Surrogate-model predictions

{"compound": "P4/nmm ZrSiSe(001) on P63/mmc Ta2AlC(0001)", "method": "ML-estimated r2SCAN+rVV10", "work of separation W_sep [J m⁻²]": 2.36}
{"compound": "YPd3(100) [Pm-3m] on top of LaSeF(10-14) [P63/mmc]", "method": "ML-estimated r2SCAN+rVV10", "remark": "this method failed a lab check: work of separation", "work of separation W_sep [J m⁻²]": 1.68}
{"compound": "TaGe2(10-10) [P6222] on top of Rh2S3(010) [Pbcn]", "method": "ML-estimated r2SCAN+rVV10", "remark": "this method failed a lab check: work of separation", "work of separation W_sep [J m⁻²]": 2.45}
{"compound": "Os(0001) coating on LaInO3(100)", "method": "ML-estimated r2SCAN+rVV10", "remark": "this method failed a lab check: a work of adhesion's change between two substrates", "work of separation W_sep [J m⁻²]": 2.03}